Approximate values: calculated results with some random noise added.

The metastable donor ionization energy (+1/0) for O on P's site next to a vacancy of In in zinc-blende InP (F-43m) (remark: O_P–v_In can rearrange into a lower defect), according to approximate DFT-HSE06, is about 1.24 eV.
The approximate DFT-HSE06 result for the binding energy Eb (isolated defects minus complex) for neutral defects of the Ti-Y pair (TiHf–YHf) in hafnium zirconate (Pc, an ordered alloy) is about 0.37 eV.
Q: What is the approximate r2SCAN+rVV10 with HSE06 band edges Ec(SnS) - Ec(BiClTe) for SnS on BiClTe? A: 1.36 eV.
What does approximate r2SCAN with HSE06 band edges give for the hole injection barrier of a NbCrN contact on Ge(111) (remark: this method failed its lab check)? about 0.1 eV.
